Learned estimates of DFT results (not first-principles results)

When NaLiNiGe2O6 [Cmce] is calculated with ML-r²SCAN+U, the estimated hydrostatic deformation potential of the gap (dE_g/dlnV) is -1.7 eV. When NiSnW(PO4)3 [Cc] is calculated with ML-r²SCAN+U, the estimated hydrostatic deformation potential of the gap (dE_g/dlnV) is -0.7 eV. When Ba<sub>4</sub>OTe<sub>3</sub> [P42<sub>1</sub>2] is calculated with ML-r²SCAN+rVV10, the estimated hydrostatic deformation potential of the gap (dE_g/dlnV) is 1.8 eV. When Rb<sub>2</sub>CrO<sub>4</sub> [Pnma] is calculated with ML-DFT-r2SCAN, the estimated hydrostatic deformation potential of the gap (dE_g/dlnV) is -0.1 eV. We ran ML-r²SCAN+U on Lu<sub>2</sub>TiO<sub>5</sub> [I-4] and found that its estimated hydrostatic deformation potential of the gap (dE_g/dlnV) is -0.8 eV. When Ca2W3O8 [P63mc] is calculated with ML-r²SCAN+U, the estimated hydrostatic deformation potential of the gap (dE_g/dlnV) is 0.1 eV. When Si<sub>17</sub>H<sub>22</sub>N<sub>2</sub>O<sub>2</sub> [P1] is calculated with ML-r²SCAN+rVV10, the estimated hydrostatic deformation potential of the gap (dE_g/dlnV) is 1.1 eV. When C<sub>4</sub>H<sub>2</sub>O<sub>4</sub>Ra [P2<sub>1</sub>/c] is calculated with ML-r²SCAN+rVV10, the estimated hydrostatic deformation potential of the gap (dE_g/dlnV) is 1.3 eV. When BH<sub>6</sub>InN<sub>10</sub> [P2<sub>1</sub>/c] is calculated with ML-r²SCAN+rVV10, the estimated hydrostatic deformation potential of the gap (dE_g/dlnV) is -0.2 eV. When Sn2O3 [P21/m] is calculated with ML-r²SCAN+rVV10, the estimated hydrostatic deformation potential of the gap (dE_g/dlnV) is 4.3 eV. We ran ML-r²SCAN+rVV10 on Ni(IO3)(OH) [Cc] and found that its estimated hydrostatic deformation potential of the gap (dE_g/dlnV) is 1.5 eV. When Sr<sub>3</sub>FeInO<sub>6</sub> [R-3c] is calculated with ML-r²SCAN+U, the estimated hydrostatic deformation potential of the gap (dE_g/dlnV) is 0.2 eV.